Machine-learning estimates, not calculations

According to estimated r2SCAN+rVV10, monoclinic Ni5Ge3 (100) deposited on orthorhombic Ag3PS4 (100) (remark: this method failed a lab check: work of separation) has an ideal work of separation (W_sep) of 2 J m⁻².
According to estimated r2SCAN+rVV10, Im-3m K(100) on P21/c NdS2(100) (remark: this method failed a lab check: work of separation) has an ideal work of separation (W_sep) of 0.7 J m⁻².